Estimated by a model fitted to DFT

formula  theory  remark  work of separation [J/m²]
MoO2(010) (P2_1/c) deposited on HfS2(0001) (P-3m1)  surrogate r2SCAN+rVV10  this method failed a lab check: work of separation  0.2
ZrGe(001) (Pnma) deposited on PdHg(110) (P4/mmm)  surrogate r2SCAN+rVV10  -  2
HfW2(110) (Fd-3m) deposited on TiTc(110) (Pm-3m)  surrogate r2SCAN+rVV10  -  5.3
P6/mmm VB2(10-12) on Fd-3m Si(110)  surrogate r2SCAN+rVV10  this method failed a lab check: work of separation  3.2
Pd(111) in contact with NaF(001)  surrogate r2SCAN+rVV10  this method failed a lab check: a work of adhesion's change between two substrates  0.5
FePt(101) (P4/mmm) deposited on ThRh3(110) (Pm-3m)  surrogate r2SCAN+rVV10  -  3.6
Im-3m Mo(110) on P-3m1 Ge2Sb2Te5(0001)  surrogate r2SCAN+rVV10  this method failed a lab check: work of separation  2.2
NaBr(110) (Fm-3m) deposited on GaAs(100) (F-43m)  surrogate r2SCAN+rVV10  -  0.4